{"compound": "CsAl3ZnPdF15", "space_group": "P-1", "method": "ML-r²SCAN", "m_h [m₀]": 23.3}
{"compound": "Bi24Ga7BO48", "space_group": "Cm", "method": "ML-r²SCAN", "m_h [m₀]": 6.4}
{"compound": "C18H8S6", "space_group": "P2_1/c", "method": "ML-r²SCAN+rVV10", "m_h [m₀]": 4.8}
{"compound": "CaSc2S4", "space_group": "Pnma", "method": "ML-r²SCAN+rVV10", "m_h [m₀]": 0.73}
{"compound": "potassium manganese thallium chloride (KMnTlCl6)", "space_group": "Fm-3m", "method": "ML-r²SCAN+U+rVV10", "m_h [m₀]": 3.2}
{"compound": "strontium silver lutetium selenide (SrAgLuSe3)", "space_group": "P2_1/m", "method": "ML-r²SCAN", "m_h [m₀]": 0.72}
{"compound": "lithium strontium lanthanum sulfide (LiSrLaS3)", "space_group": "Pnma", "method": "ML-r²SCAN", "m_h [m₀]": 1.50}
{"compound": "Ba3NaBi3Te2Se6", "space_group": "C2/m", "method": "ML-r²SCAN+rVV10", "m_h [m₀]": 0.77}
{"compound": "C8H8ClN3O5Ru", "space_group": "P-1", "method": "ML-r²SCAN+rVV10", "m_h [m₀]": 16.5}
{"compound": "N21H16O3", "space_group": "P2_1", "method": "ML-r²SCAN+rVV10", "m_h [m₀]": 20.7}
{"compound": "tantalum tin bismuth oxide (Ta3Sn2BiO13)", "space_group": "I4_1/a", "method": "ML-r²SCAN", "m_h [m₀]": 3.17}
{"compound": "strontium bismuth chloride (Sr8Bi5Cl)", "space_group": "I-4", "method": "ML-r²SCAN+rVV10", "m_h [m₀]": 0.55}
{"compound": "C4H11NO6P2", "space_group": "P-1", "method": "ML-r²SCAN+rVV10", "m_h [m₀]": 11.3}
{"compound": "Sr3Ce3TeSe2S6", "space_group": "P3m1", "method": "ML-r²SCAN", "m_h [m₀]": 1.80}
{"compound": "C6H6CdN4O4", "space_group": "P-1", "method": "ML-r²SCAN+rVV10", "m_h [m₀]": 8.7}
{"compound": "C6H12CaN4O9Se2", "space_group": "P-1", "method": "ML-r²SCAN+rVV10", "m_h [m₀]": 11.3}